C10H17O2PS (110) (C2) | ML-DFT (r2SCAN) | surface energy: 0.03 J/m2
Y2O2Te (I4/mmm) | ML-DFT (r2SCAN) | formation energy: -3.26 eV/atom
C15H15FN2O2 (001) (P-1), from the bulk band edges | ML-r2SCAN+rVV10 | ionization energy: 5.41 eV
BaSrIn2Se5 (Pna21) | ML-r2SCAN+rVV10 | mean lattice thermal conductivity with one isotope of each element at 300 K by the Boltzmann equation in r2SCAN: 0.72 W/(m K)
Mn(BrO3)2 (P21) | ML-r2SCAN+U | shear modulus: 14.4 GPa
RbCd4InP2At6 (P-3m1) | ML-hybrid DFT (HSE06) | estimated band gap: 1.46 eV
a-Se50S34Sb16 | ML-r2SCAN+rVV10 (remark: a learned potential made the glass) | Young's modulus: 13.9 GPa
BaW24Al4As2B24 (P-42m), (001) surface | ML-DFT (r2SCAN) | surface energy: 0.51 J/m2
K3Zr2P5S18 (P6_3mc) | ML-hybrid DFT (HSE06) | estimated band gap: 2.82 eV
I4/mcm TiSb2(110) on I4/mmm TiAl3(101) | ML-r2SCAN+rVV10 (remark: this method failed a lab check) | work of separation: 2.54 J/m²
ScCeZn2As2O2 (P4mm) | ML-hybrid DFT (HSE06) | estimated band gap: 1.56 eV
Li3AlN2 (P2_1/m) | ML-DFT (r2SCAN) | bulk modulus: 104 GPa
CuAlO2 (I-42d), O-site vacancy (VO) | ML-r2SCAN with HSE06 band edges (remark: further charges may be stable) | transition level above valence band (0/-1): 2.02 eV
O2H7N7P2IBr (101) (P2_1/c) | ML-DFT (r2SCAN) | surface energy: 0.13 J/m2
4H SiC(11-20)/orthorhombic Ca2SnO4(010) | ML-r2SCAN+rVV10 with HSE06 band edges | valence offset (film less substrate): 2.28 eV
Ti3Pt5/β-Ga2O3(100) | ML-DFT (r2SCAN) | interface energy: -0.41 J/m²
AgPbF3 (Pnma) | ML-hybrid DFT (HSE06) | estimated band gap: 4.20 eV
Zr2ON2 (P1), neutral N vacancy, N-rich | ML-DFT (r2SCAN) | formation energy: 3.60 eV
PtBi/ZnO(10-10) | ML-r2SCAN with HSE06 band edges (remark: this method failed a lab check) | electron barrier: 0.16 eV
cubic Si(110)/monoclinic InNbO4(110) | ML-r2SCAN+rVV10 with HSE06 band edges | valence offset (film less substrate): 3.61 eV
Ba2Ag2Au4Al (210) (I4/mmm) | ML-DFT (r2SCAN) | work function: 3.15 eV
Li5Ho6AgO12 (P21/m) | ML-DFT (r2SCAN) (remark: 4f levels left out) | estimated band gap: 3.45 eV
Gd2Hf2O7 (P3m1) | ML-r2SCANh | estimated band gap: 5.19 eV
a-Te66Co24Ge10 | ML-r2SCAN+rVV10 (remark: a learned potential made the glass) | formation energy: -0.03 eV/atom